crystal & theory & remark & Young's modulus [GPa] \\
\hline
amorphous Hf79Zr16Si5 oxynitride with 21% N & ML-r2SCAN+rVV10 & a learned potential made the glass & 154 \\
a-SiBLaAlOxNy (Si:B:La:Al = 41:30:17:12, O:N = 80:20) & ML-r2SCAN+rVV10 & a learned potential made the glass & 80 \\
a-Zn0.46In0.19Ga0.18Mg0.17O1.185 & ML-r2SCAN+rVV10 & a learned potential made the glass & 102 \\
a-Sb12Se19Si13Te56 & ML-r2SCAN+rVV10 & a learned potential made the glass & 16.9 \\
a-SiYOxNy (Si:Y = 93:7, O:N = 86:14) & ML-r2SCAN+rVV10 & a learned potential made the glass & 88 \\
a-Sn0.54Zn0.3W0.16O1.86 & ML-r2SCAN+rVV10 & a learned potential made the glass & 102 \\
a-H27N14Si22W37 (ρ = 2.651 g/cm³) & ML-r2SCAN+rVV10 & a learned potential made the glass & 233 \\
amorphous Al46Hf29Si25 oxynitride with 50% N & ML-r2SCAN+rVV10 & a learned potential made the glass & 172 \\
amorphous Al97H3 at 2.310 g/cm³ & ML-r2SCAN+rVV10 & a learned potential made the glass & 97 \\
a-TaGaOxNy (Ta:Ga = 72:28, O:N = 78:22) & ML-r2SCAN+rVV10 & a learned potential made the glass & 111 \\
a-W0.58Zn0.42O2.16 & ML-r2SCAN+rVV10 & a learned potential made the glass & 46.0 \\
a-In0.6Ga0.23Sn0.12Zn0.05O1.535 & ML-r2SCAN+rVV10 & a learned potential made the glass & 112 \\
amorphous Si57Lu28Zr15 oxide & ML-r2SCAN+rVV10 & a learned potential made the glass & 85 \\
a-Hf0.63Si0.28Ti0.09O2 & ML-r2SCAN+rVV10 & a learned potential made the glass & 115 \\
a-Ge0.58In0.31Sn0.11O1.845 & ML-r2SCAN+rVV10 & a learned potential made the glass & 84 \\
a-Hf0.45Ge0.29Si0.13Nb0.13O2.065 & ML-r2SCAN+rVV10 & a learned potential made the glass & 91 \\
amorphous Zr83Ga9Mg8 oxide & ML-r2SCAN+rVV10 & a learned potential made the glass & 138 \\
amorphous In54Sn28Zn12Si6 oxide & ML-r2SCAN+rVV10 & a learned potential made the glass & 109 \\
amorphous C73H13B7N7 at 2.918 g/cm³ & ML-r2SCAN+rVV10 & a learned potential made the glass & 580 \\
a-SiCaOxNy (Si:Ca = 89:11, O:N = 88:12) & ML-r2SCAN+rVV10 & a learned potential made the glass & 82 \\
a-SiAlOxNy (Si:Al = 65:35, O:N = 76:24) & ML-r2SCAN+rVV10 & a learned potential made the glass & 127 \\
a-ZrLaOxNy (Zr:La = 62:38, O:N = 65:35) & ML-r2SCAN+rVV10 & a learned potential made the glass & 108 \\
a-Ca0.76Y0.12Zr0.12O1.18 & ML-r2SCAN+rVV10 & a learned potential made the glass & 80 \\
a-Si–C–N–H (26 at.% Si, 41 at.% C, 15 at.% N and 18 at.% H, ρ = 2.647 g/cm³) & ML-r2SCAN+rVV10 & a learned potential made the glass & 227 \\
a-Ge46Nb6Te48 & ML-r2SCAN+rVV10 & a learned potential made the glass & 31.7 \\
a-Si0.63B0.23Sr0.14O1.745 & ML-r2SCAN+rVV10 & a learned potential made the glass & 52.7 \\
amorphous Zn43In26Ge23Sn8 oxide & ML-r2SCAN+rVV10 & a learned potential made the glass & 95 \\
Al$_{0.94}$Zr$_{0.06}$O$_x$ glass & ML-r2SCAN+rVV10 & a learned potential made the glass & 162 \\
a-SiBaOxNy (Si:Ba = 76:24, O:N = 50:50) & ML-r2SCAN+rVV10 & a learned potential made the glass & 96 \\
a-In0.36Zn0.37Ga0.27O1.32 & ML-r2SCAN+rVV10 & a learned potential made the glass & 102 \\
Co14Cu80P6 metallic glass & ML-DFT-r2SCAN & a learned potential made the glass; the modulus is about 15% above a fully relaxed glass's & 93 \\
a-P4Se37Te59 & ML-r2SCAN+rVV10 & a learned potential made the glass & 17.1 \\